Surrogate-model predictions

[ML-predicted r2SCAN+rVV10] film of tetragonal Pt3Ge(101) on α2-Ti3Al(0001): work of separation = 5.02 J/m²